Estimated by a model fitted to DFT

Within surrogate r2SCAN+rVV10, Pm-3m MgPd(110) on Fd-3m La2Zr2O7(110) (remark: this method failed a lab check: work of separation) is found to have a separation work of 0.77 J/m2.
orthorhombic zirconium monosilicide (001) on a rhombohedral yttrium oxyfluoride (0001) substrate was studied in surrogate r2SCAN+rVV10 (remark: this method failed a lab check: work of separation), where its separation work equals 0.77 J/m2.
hexagonal lithium peroxide (10$\bar{1}$2) on a cubic gallium nitride (110) substrate was studied in surrogate r2SCAN+rVV10, where its separation work equals 2.08 J/m2.
hexagonal tungsten diselenide (0001) on a tetragonal terbium oxytelluride (101) substrate was studied in surrogate r2SCAN+rVV10, where its separation work equals 0.39 J/m2.
Within surrogate r2SCAN+rVV10, Pm-3m NiAl(110) on I4/mmm Pt2Si(101) is found to have a separation work of 2.81 J/m2.
CrSi2-type niobium digermanide (10$\bar{1}$0) on a cubic barium telluride (100) substrate was studied in surrogate r2SCAN+rVV10 (remark: this method failed a lab check: work of separation), where its separation work equals 1.02 J/m2.
Within surrogate r2SCAN+rVV10, tetragonal lanthanum oxyfluoride (100) on an orthorhombic lanthanum indate (100) substrate is found to have a separation work of 1.34 J/m2.
titanium disilicide (001) (Cmcm) on a tetragonal manganese dioxide (110) substrate was studied in surrogate r2SCAN+rVV10 (remark: this method failed a lab check: work of separation), where its separation work equals 2.52 J/m2.
Within surrogate r2SCAN+rVV10, P63/mmc Hf(0001) on Fd-3m YIr2(100) is found to have a separation work of 4.66 J/m2.
Within surrogate r2SCAN+rVV10, Fm-3m KF(100) on Fd-3m C(100) is found to have a separation work of 0.29 J/m2.
I4/mmm Pt2Si(101) on Fm-3m RbI(100) was studied in surrogate r2SCAN+rVV10 (remark: this method failed a lab check: work of separation), where its separation work equals 0.57 J/m2.
Within surrogate r2SCAN+rVV10, a film of aluminum (111) on anatase-structured titanium dioxide (001) (remark: this method failed a lab check: a work of adhesion's change between two substrates) is found to have an ideal work of separation (W$_{sep}$) of 1.07 J/m2.
cubic NiMnSb (110) on a cubic germanium (100) substrate was studied in surrogate r2SCAN+rVV10 (remark: this method failed a lab check: work of separation), where its separation work equals 2.04 J/m2.
orthorhombic scandium monogermanide (010) on a tetragonal silver indium sulfide (110) substrate was studied in surrogate r2SCAN+rVV10 (remark: this method failed a lab check: work of separation), where its separation work equals 1.47 J/m2.
α-Tl (0001) on a cubic ruthenium ditelluride (111) substrate was studied in surrogate r2SCAN+rVV10 (remark: this method failed a lab check: work of separation), where its separation work equals 1.08 J/m2.
P4/mmm CoPt(101) on P-6m2 TaN(10-11) was studied in surrogate r2SCAN+rVV10, where its separation work equals 4.41 J/m2.